MgPNS₂ (P2₁2₁2₁, No. 19) | ML-DFT (r2SCAN) | K0: 40.4 GPa
MgNiIn₃(30-1) surface (P2₁/m, No. 11) | an ML model of the study of adsorption in HSE06+D4 (starting from r²SCAN's structures) | energy of adsorption of H₂O from the D4-corrected HSE06 hybrid functional: -0.66 eV
K₂CdSnO₄ (C2, No. 5), vacant oxygen site (Va_O) | ML-DD-RSH-CAM (remark: further charges may be stable) | charge-state transition level (+1/0) referenced to the VBM: 3.12 eV
amorphous Si₀.₇₁Sr₀.₂₉O₁.₄₂N₀.₁₉₄ | ML-DFT (r2SCAN) (remark: a learned potential made the glass) | formation energy: -2.79 eV atom⁻¹
Li₇V₇SnBi₁₄P₂O₄₈ (Cc, No. 9) | ML-r²SCAN+rVV10 (remark: without LO-TO splitting) | highest Γ-point phonon frequency: 1014 cm^-1
Ni₁₆Se₇ (I-43m, No. 217) | ML-r²SCAN, quasi-harmonic to first order | mean linear thermal expansion coefficient at room temperature from r2SCAN: 13.0 ppm/K
InGaP₂ (P-4m2, No. 115), substitutional carbon impurity at the phosphorus site (C_P) | ML-hybrid DFT (HSE06) (remark: further charges may be stable) | charge-state transition level (0/−1) referenced to the VBM: 0.03 eV
crystalline NiRh on top of a-HfO₂ | ML-DFT (r2SCAN) (remark: a learned potential made the glass) | work of separation with slabs frozen at the interface geometry: 1.48 J/m2
Li₂Mg₆AsP₅Se₂ (C2/m, No. 12) | ML-DFT (r2SCAN) | average electron effective mass: 0.39 mₑ
Ag2SnTeS2 (Imm2), F on Te's site | ML-r²SCAN+rVV10 with HSE06 band edges (remark: further charges may be stable) | charge-state transition level (0/−1) referenced to the VBM: 0.59 eV
Ba2Cu2AlF11 (P32) | ML-DFT (r2SCAN) | K0: 59 GPa
InₓAl₁₋ₓAs (x = 0.25)/Zn₀.₅₆₂₅Mg₀.₄₃₇₅S₀.₇₅Te₀.₂₅ heterostructure grown on GaAs(110) | ML-HSE06 + SOC (remark: this method failed a lab check) | valence band offset ΔEv (positive if lower in the second layer): 0.84 eV
amorphous Ga33Nb57Se10 | ML-r²SCAN with HSE06's shift (remark: a learned potential made the glass; this method failed a lab check) | predicted E_Tauc: 2.68 eV
largely disordered ReTi on top of a-Al₂O₃ | ML-DFT (r2SCAN) (remark: a learned potential made the glass) | work of separation with slabs frozen at the interface geometry: 3.96 J/m2
Ba₂UO₂(AsO₄)₂(150) surface (P2, No. 3), from the bulk band edges | ML-DFT (r2SCAN) | VBM depth below vacuum: 7.20 eV
CuS₂ on a c-BN(110) substrate | ML-r²SCAN with HSE06 band edges (remark: this method failed a lab check) | barrier height ΦBn: 3.11 eV
Hf₂Ti₂V₁₀Ni₃Pd₃ (P2, No. 3) | ML-DFT (r2SCAN) | formation enthalpy: -0.23 eV atom⁻¹
HfNb₂Mn(015) surface (Immm, No. 71) | an ML model of the study of adsorption in HSE06 (starting from r²SCAN's structures) | HSE06 adsorption energy of F: -2.39 eV
amorphous Sb55Se19Te26 | ML-r²SCAN with HSE06's shift (remark: a learned potential made the glass; this method failed a lab check) | predicted E_Tauc: 0.50 eV
MgZn₂Si₄HgP₈ (P2, No. 3) | ML-DFT (r2SCAN) | static relative permittivity: 11.9
Si₅O(PO₄)₆ (R-3, No. 148), hydrogen interstitial (Hᵢ), optimal growth conditions for forming the defect | ML-r²SCAN with HSE06 band edges (remark: further charges may be stable) | defect formation energy at mid-gap: 1.84 eV
BaMgSi(101) surface (Pnma, No. 62), from the bulk band edges | ML-DFT (r2SCAN) | VBM depth below vacuum: 2.09 eV
Sc3Al (Immm) | ML-DFT (PBEsol) | electron-phonon resistivity at 300 K: 50 μΩ·cm
crystalline Lu3Ni on amorphous HfSiO4 with 2 O/nm² between them | ML-DFT (r2SCAN) (remark: a learned potential made the glass; this method failed a lab check) | effective work function: 3.70 eV
CoRhGa₂(211) surface (P4/mmm, No. 123) | ML-DFT (r2SCAN) | vacuum work function: 4.61 eV
BaZnMnSe₃ (Cmcm, No. 63) | ML-r²SCAN+rVV10 | predicted bandgap: 1.62 eV
monolayer BiOBr on an Al(111) electrode | ML-r²SCAN+rVV10 with HSE06 band edges (remark: this method failed a lab check) | barrier height ΦBn: -0.36 eV
RhSn₃ (Pnma, No. 62), Sn_Rh–Rh_Sn double antisite, charge: 0 | ML-DFT (r2SCAN) | total energy change on exchanging the positions of two nearby atoms: 2.39 eV
Sr4P2Se (Fd-3m), at 300 K | ML-r²SCAN+rVV10 | lattice contribution to thermal conductivity in the isotopically pure limit: 3.3 W/mK
Hf₃Cu₄Ge₂ (P-62m, No. 189) | ML-DFT (r2SCAN) | formation enthalpy: -0.46 eV atom⁻¹
Nb₂AlC on a Si(100) substrate, with interfacial W | ML-r²SCAN with HSE06 band edges (remark: this method failed a lab check) | barrier height ΦBn: 0.32 eV
TiCu₃ (P321, No. 150) | ML-DFT (r2SCAN) | electron-phonon resistivity at 300 K: 36.7 μΩ·cm